| crystal | symmetry | case | functional | remark | ionization energy [eV] |
|---|---|---|---|---|---|
| KTlO2 | P63/mmc | (10-14) surface | ML-r2SCAN | - | 4.38 |
| orthorhombic Er2SiO4S | Pbcm | (1 0 0) slab | ML-r2SCAN | 4f levels left out | 6.18 |
| triclinic Ca16FeSi7O32 | P1 | (1 0 -2) slab | ML-r2SCAN | - | 4.46 |
| MnCrP2O7 | P1 | (001) surface | ML-r²SCAN+U | - | 5.83 |
| monoclinic MnAu3(IO3)6 | P2/m | (3 2 0) slab | ML-r2SCAN | - | 5.98 |
| orthorhombic Dy3SiO5N | Cmc21 | (1 1 0) slab | ML-r2SCAN | 4f levels left out | 4.74 |
| In2VRuO6 | R-3 | (0001) surface | ML-r²SCAN+U | - | 4.49 |
| triclinic Ba3Fe4V6O24 | P-1 | (0 0 1) slab | ML-r²SCAN+U | - | 6.50 |
| tetragonal Sr2GeSiAs4 | I-4 | (0 0 1) slab | ML-r²SCAN+rVV10 | - | 4.59 |
| monoclinic Ag10W3O14 | P2 | (1 0 -1) slab | ML-r2SCAN | - | 5.57 |
| Sr3TeO6 | P21/c | (10-2) surface | ML-r²SCAN+rVV10 | - | 4.11 |
| rhombohedral GaCoO3 | R3c | (11-20) slab | ML-r2SCAN | - | 6.29 |
| cubic Fr2SiF6 | Fm-3m | (1 1 1) slab | ML-r2SCAN | - | 7.68 |
| cubic Y3ScTe6 | Ia-3 | (1 1 1) slab | ML-r2SCAN | - | 5.41 |
| triclinic Ag9BS6 | P1 | (0 0 1) slab | ML-r²SCAN+rVV10 | - | 5.43 |
| Hf2PbO6 | P42/mnm | (213) surface | ML-r2SCAN | - | 7.05 |
| trigonal cadmium aluminum selenide (CdAl2Se4) | P-3m1 | (10-10) slab | ML-r²SCAN+rVV10 | - | 5.34 |
| trigonal KTlS | P-3m1 | (0001) slab | ML-r²SCAN+rVV10 | - | 3.45 |
| rhombohedral Cu2ZrBr6 | R-3 | (01-12) slab | ML-r²SCAN+rVV10 | - | 5.97 |
| cubic K4AgNp3O12 | Im-3m | (1 1 0) slab | ML-r2SCAN | - | 5.20 |
| monoclinic trifluoramine oxide (NOF3) | Cc | (0 0 1) slab | ML-r2SCAN | - | 9.70 |
| AgPSe3 | C2/m | (110) surface | ML-r²SCAN+rVV10 | - | 5.50 |
| rhombohedral Ca2PbZrO6 | R3 | (10-14) slab | ML-r²SCAN+U+rVV10 | - | 5.86 |
| monoclinic ErWO4Cl | C2/m | (1 0 0) slab | ML-r2SCAN | 4f levels left out | 8.67 |
| orthorhombic CsBBr4 | Cmcm | (1 0 1) slab | ML-r²SCAN+rVV10 | - | 6.89 |
| tetragonal NaBa4SiS4 | I-4 | (1 0 0) slab | ML-r2SCAN | - | 3.13 |
| monoclinic Ga3CuTe2S3 | P21 | (0 0 1) slab | ML-PBEsol | - | 5.47 |
| ZnGaAlSiAs4 | I-4 | (101) surface | ML-r2SCAN | - | 5.14 |
| hexagonal CaCoOSe | P63mc | (11-20) slab | ML-r2SCAN | - | 4.74 |
| hexagonal RbLiBeF4 | P63 | (10-10) slab | ML-r2SCAN | - | 7.68 |
| orthorhombic Ba2VBi2F | P212121 | (0 1 1) slab | ML-r²SCAN+rVV10 | - | 3.19 |
| tetragonal Au2GaBS4 | I-4 | (0 0 1) slab | ML-r²SCAN+rVV10 | - | 5.49 |